Task: estimate the ML-r2SCAN meta-GGA result for LiBiSe2 in R-3m, no. 166.
Answer: high-frequency dielectric constant 11